{"compound": "Cu2CdSiSe3S", "space_group": "Cm, No. 8", "method": "ML-r2SCAN meta-GGA", "r2SCAN high-frequency relative permittivity": 8.00}